# A fitted model's guesses for possibly hypothetical materials (not first-principles results)

| formula | symmetry | functional | predicted Eg [eV] |
|---|---|---|---|
| Sn3In2Se6 | R-3m, No. 166 | ML-HSE06 | 0.00 |